orthorhombic Sr$_{3}$SiOsRu$_{2}$N$_{2}$O$_{6}$ in Immm, #71 was studied in ML-r2SCAN, where its volume per atom equals 12.6 A^3/atom.

monoclinic CeSc$_{2}$SnPt$_{8}$Rh$_{3}$ in C2, #5 was studied in ML-r2SCAN, where its C13 equals 144 GPa.

Within ML-r2SCAN, Mn5CuRh4 in P4/mmm is found to have a ratio of absorption cross-section to particle volume for a small sphere suspended in water at wavelengths of 700 to 1350 nm of 4.96 μm²/μm³.

Within ML-r2SCAN, trigonal Sr$_{2}$PtGa$_{6}$ in P$\bar{3}$m1, #164 is found to have a light transmittance τ$_{v}$ of a 10 nm layer of 25.6 %.